Surrogate-model predictions

Im-3m Mo(111) on P6/mmm TaB2(0001)
functional: ML-predicted r²SCAN+rVV10
ideal work of separation: 4.65 J m⁻²

Pm-3n V3Si(100) on Pm-3m AuZn(110)
functional: ML-predicted r²SCAN+rVV10
ideal work of separation: 3.05 J m⁻²

Ni(001) deposited on ReB2(10−10)
functional: ML-predicted r²SCAN+rVV10
remark: this method has passed no lab check, and failed one on pairs that react
ideal work of separation: 5.19 J m⁻²

film of Bi(01-12) on trigonal SiO2(10-11)
functional: ML-predicted r²SCAN+rVV10
remark: this method failed a lab check: work of separation
ideal work of separation: 1.01 J m⁻²

I4/mcm CsN3(110) on I-42d CuBSe2(103)
functional: ML-predicted r²SCAN+rVV10
ideal work of separation: 0.22 J m⁻²

film of Nb5Si3(110) on Si2N2O(110)
functional: ML-predicted r²SCAN+rVV10
remark: this method failed a lab check: work of separation
ideal work of separation: 2.91 J m⁻²

film of NbAs2(001) on rhombohedral Ga2O3(01-12)
functional: ML-predicted r²SCAN+rVV10
remark: this method failed a lab check: work of separation
ideal work of separation: 2.09 J m⁻²

film of CaTiO3(001) on cubic ZnS(110)
functional: ML-predicted r²SCAN+rVV10
ideal work of separation: 1.03 J m⁻²

film of Ta2Si(101) on Pt2Si(101)
functional: ML-predicted r²SCAN+rVV10
ideal work of separation: 3.59 J m⁻²

Ca(111) deposited on N-ended MoN(11−20)
functional: ML-predicted r²SCAN+rVV10
remark: this method has passed no lab check, and failed one on pairs that react
ideal work of separation: 2.64 J m⁻²

film of Ni3C(01-12) on GaPO4(10-12)
functional: ML-predicted r²SCAN+rVV10
remark: this method failed a lab check: work of separation
ideal work of separation: 1.81 J m⁻²

film of Mo2GaC(0001) on Cs2O(0001)
functional: ML-predicted r²SCAN+rVV10
remark: this method failed a lab check: work of separation
ideal work of separation: 0.48 J m⁻²

film of Ta2Ni(211) on HoRh(110)
functional: ML-predicted r²SCAN+rVV10
ideal work of separation: 3.7 J m⁻²

film of Y3Ge5(011) on CoAl(100)
functional: ML-predicted r²SCAN+rVV10
ideal work of separation: 4.5 J m⁻²

film of NaCl(110) on YSF(10-10)
functional: ML-predicted r²SCAN+rVV10
ideal work of separation: 0.57 J m⁻²

Mg(0001) deposited on IrO2(110)
functional: ML-predicted r²SCAN+rVV10
remark: this method has passed no lab check, and failed one on pairs that react
ideal work of separation: 3.58 J m⁻²